Estimates, from a fitted model

For each compound: ML-estimated thermal conductivity [W m⁻¹ K⁻¹]; ML-estimated formation enthalpy [eV/atom]; ML-estimated highest phonon frequency [meV]; ML-estimated melting point [K]
Ca₀.₉Mg₀.₁CO₃ [R-3c]: 2.86 -2.5 180 1300
LiBrO₃: 1.43 -0.74 100 570
Bi₅ZnMg₆K: 1.36 -0.38 31 960
Mg2Si0.1Ge0.9 [Fm-3m]: 4.20 -0.35 34 1300
AgCo₁.₃₇Fe₀.₆₃Se₄: 1.59 -0.31 33 980
NbP₅: 6.4 -0.40 64 1300
Sc₁₇P₅Pb₅S₄₃: 1.13 -1.5 66 1400
Ir₃Mn₂: 40.3 -0.24 30 2200
Sc₀.₉₅Yb₀.₀₅FeO₃: 6.9 -2.8 83 1900
BeCr0.02Al1.98O4: 28.6 -3.4 110 2200
MgGdCsTeS₂: 0.89 -1.8 40 1500
NbSmS₄: 1.41 -1.6 51 1600
GdTmO₃: 2.39 -3.9 77 2500
Rh₅Nd₃O₁₂: 5.4 -2.1 80 1900
Al₅LiS₆Se₂: 2.26 -1.3 64 1300
TmY₃K₄S₈: 3.14 -2.2 36 1800